Estimates, from a fitted model

For each compound: ML-estimated band gap [eV]; ML-estimated room-temperature thermal conductivity [W/(cm K)]; ML-estimated Debye temperature [K]; ML-estimated formation enthalpy [eV/atom]
BaF$_{1.8}$Cl$_{0.2}$ 8.75 0.0247 275 -4.1
Mo$_{0.75}$W$_{0.25}$S$_{2}$ 1.98 0.72 298 -1.0
As1.96Nb0.04O3 3.10 0.0223 254 -1.4
tetragonal AuCuGaSe [I$\bar{4}$2d, #122] 0.93 0.061 179 -0.30
LiNbY0.0068Nd0.0008O3 3.90 0.0429 531 -2.8
cubic Lu$_{2}$MnS$_{3.92}$O$_{0.08}$ [Fd$\bar{3}$m, #227] 2.61 0.0314 256 -1.9
Ag$_{6.6}$K$_{0.4}$PS$_{6}$ 2.01 0.00257 166 -0.27
trirubidium arsenate 4.89 0.0126 229 -2.0
V3Zn6Cd6P13 0.97 0.0309 303 -0.33
BaTeMo1.9W0.1O9 3.07 0.0128 292 -2.1
Br$_{3}$Cl$_{3}$Cs$_{2}$Sn 3.52 0.0058 121 -1.6
RbSbSe$_{3}$Zn 1.75 0.0066 160 -0.77
LiFeS2 1.19 0.077 294 -0.9
Ba$_{2}$CoO$_{6}$Sb 1.74 0.0293 378 -2.3
Sb2Se0.6S2.4 [Pnma] 1.49 0.0104 207 -0.28
CeMg₂H₇Pd 1.37 0.0295 416 -0.47
AgGa$_{0.88}$In$_{0.12}$Se$_{2}$ 1.71 0.0074 196 -0.51
Nb6Bi2BBrO19 2.95 0.0125 368 -2.5
Eu0.7Sr0.3O 1.32 0.0229 355 -3.2
orthorhombic AuS$_{5}$Sr [Ibam, #72] 1.95 0.0111 206 -0.67
monoclinic CoC$_{1.97}$O$_{0.03}$S$_{2}$N$_{2}$ [C2/m, #12] 3.11 0.0410 256 0.14
Cu2Sb8Te9Se5 0.49 0.0079 174 -0.18
Na4SrMo3O12 [P-1] 3.97 0.0184 353 -2.3
Y2SO6 6.92 0.0431 463 -3.1
Cu0.2Ag0.8Cl [P63mc] 3.02 0.00265 139 -0.66
Al$_{0.4}$Ga$_{0.6}$Sb 1.12 0.137 278 -0.25
Ba$_{2}$IrO$_{6}$Sb 1.61 0.0321 355 -2.2
Al$_{2}$Te$_{6}$Zn$_{3}$ 2.44 0.0341 208 -0.61
Bi$_{2}$FeO$_{6}$Ru 1.39 0.0248 281 -1.3
Ba$_{0.9}$Sr$_{0.1}$HfO$_{3}$ 5.42 0.052 482 -3.7
AgDyTe$_{2}$ 1.17 0.0089 179 -1.0
DyNb$_{0.96}$Ta$_{0.04}$O$_{4}$ 4.84 0.0283 430 -3.5